Values estimated by a neural network for real and hypothetical materials (not first-principles results).

[ML-r²SCAN] Cu, dilute Se solute: solution energy relative to the elemental solute = 0.7 eV
[ML-r²SCAN] Zr [P63/mmc, No. 194], dilute Zn solute: solution energy relative to the elemental solute = -0.1 eV
[ML-r²SCAN] Au, dilute Y solute: solution energy relative to the elemental solute = -2.7 eV
[ML-r²SCAN] La [P63/mmc, No. 194], dilute Al solute: solution energy relative to the elemental solute = -0.7 eV
[ML-r²SCAN] beta-Co, dilute Al solute: solution energy relative to the elemental solute = -1.0 eV
[ML-r²SCAN] Al, dilute Cr solute: solution energy relative to the elemental solute = -0.4 eV